Estimated by a model fitted to DFT

| Formula | Theory | Remark | W_sep [J/m²] |
|---|---|---|---|
| film of P42/mbc SeO2(100) on I-42d AgGaS2(110) | ML-r²SCAN+rVV10 | - | 0.42 |
| Pm-3m ThTe(111) on P-31m Ta2N(10-10) | ML-r²SCAN+rVV10 | - | 2.99 |
| film of R-3 La4Ti3O12(0001) on Cmc21 Si2N2O(100) | ML-r²SCAN+rVV10 | - | 1.09 |
| Na(110)/WO2(100) (tugarinovite structure) interface | ML-r²SCAN+rVV10 | this method has passed no lab check, and failed one on pairs that react | 1.06 |
| film of Pm-3m Pd3Sn(110) on R32 Ni3Se2(10-11) | ML-r²SCAN+rVV10 | - | 1.94 |
| film of Fm-3m TaC(100) on P63/mmc Hf(10-10) | ML-r²SCAN+rVV10 | - | 4.13 |
| film of P21/m Ir4Si5(001) on R-3m KLaS2(0001) | ML-r²SCAN+rVV10 | this method failed a lab check: work of separation | 0.36 |
| film of Pm-3m BaNbO3(100) on Fd-3m Si(100) | ML-r²SCAN+rVV10 | this method failed a lab check: work of separation | 1.49 |
| film of Pm-3m TmMg(110) on P-3m1 TiS2(0001) | ML-r²SCAN+rVV10 | this method failed a lab check: work of separation | 2.58 |
| film of I4/mcm Mo2B(211) on Cmcm Pd3S(001) | ML-r²SCAN+rVV10 | - | 3.35 |
| film of I4mm Pb2ZrTiO6(110) [perovskite (100)] on I-4 ZnIn2Se4(100) | ML-r²SCAN+rVV10 | - | 0.32 |
| I4/mcm Hf2Ge(112) on P63/mmc K3Bi(0001) | ML-r²SCAN+rVV10 | this method failed a lab check: work of separation | 1.1 |
| film of I41/amd YSi2(103) on Fm-3m ZrC(100) | ML-r²SCAN+rVV10 | - | 1.97 |
| P4/mmm BaNb4O6(001) on Fd-3m C(100) | ML-r²SCAN+rVV10 | this method failed a lab check: work of separation | 3.26 |
| Y(0001)/Al-terminated Ti3AlC2(0001) (312 MAX structure) interface | ML-r²SCAN+rVV10 | this method has passed no lab check, and failed one on pairs that react | 2.97 |
| film of I4/mmm ZrH2(112) on P6222 NbSi2(0001) | ML-r²SCAN+rVV10 | - | 2.85 |
| R-3m Ba3As2O8(0001) on P21 HfZrO4(102) [ferroelectric hafnia (210)] | ML-r²SCAN+rVV10 | - | 0.84 |
| film of P6422 TaSi2(0001) on F-43m CuI(110) | ML-r²SCAN+rVV10 | this method failed a lab check: work of separation | 1.29 |
| film of Pnma SrNbO3(100) on P6/mmm YGa2(10-11) | ML-r²SCAN+rVV10 | - | 2 |
| film of Cmcm TiSi2(010) on Pm-3m Ni3Ge(110) | ML-r²SCAN+rVV10 | - | 5.1 |
| Ce(111)/Li2SiO3(100) (lithium metasilicate structure) interface | ML-r²SCAN+rVV10 | this method failed a lab check: a work of adhesion's change between two substrates | 0.96 |
| film of P-1 Nb2Se9(010) on I-42d CdSiAs2(101) | ML-r²SCAN+rVV10 | - | 0.45 |
| film of R-3c Al2O3(11-23) on R-3m RbHoO2(10-14) | ML-r²SCAN+rVV10 | - | 1.88 |
| film of R-3m Ti5Al2C3(0001) on Pm-3m LaB6(111) | ML-r²SCAN+rVV10 | - | 3.83 |
| TiN(001)/Ti2N(110) (anti-rutile structure) interface | ML-r²SCAN+rVV10 | this method has passed no lab check, and failed one on pairs that react | 2.17 |
| P-3m1 Ag2F(01-11) on P63/mmc Ti2InN(0001) | ML-r²SCAN+rVV10 | - | 4.02 |
| Cmcm ZrSi2(010) on Pm-3m TiIr3(110) | ML-r²SCAN+rVV10 | - | 5.78 |
| film of P63/mmc Ti2AlC(0001) on P2/c InNbO4(010) | ML-r²SCAN+rVV10 | this method failed a lab check: work of separation | 3.89 |
| film of I41/amd Sn(101) on Pbcn MgTe2O5(110) | ML-r²SCAN+rVV10 | this method failed a lab check: work of separation | 0.49 |
| La(111)/N-terminated TaN(0001) (tungsten carbide structure) interface | ML-r²SCAN+rVV10 | this method has passed no lab check, and failed one on pairs that react | 5.23 |
| film of P4/mmm TiAl(001) on F-43m NiMnSb(111) | ML-r²SCAN+rVV10 | - | 3.74 |
| film of P4/mmm TaRu(101) on Fm-3m ErSb(100) | ML-r²SCAN+rVV10 | - | 2.5 |